# Machine-learning estimates (not simulated directly)

With ML-DFT-HSE06, we obtain for monoclinic K2NaNiPd2CoTe6 (C2/m) a predicted band gap of 0.72 eV.
Calculations on tetragonal AgLiRh2S4 (312) (I-4) with ML-r²SCAN+rVV10 yield a surface energy of 0.94 J/m².